| compound | symmetry | case | theory | result |
|---|---|---|---|---|
| Ca(ISe3)2·H2Se | C2/c, No. 15 | - | ML-DFT-r2SCAN | predicted band gap 1.6 eV |
| (10-11)-oriented Na2Pd(OH)6 surface | R-3, No. 148 | from the bulk band edges | ML-r2SCAN+rVV10 | valence band maximum below the vacuum level 5.6 eV |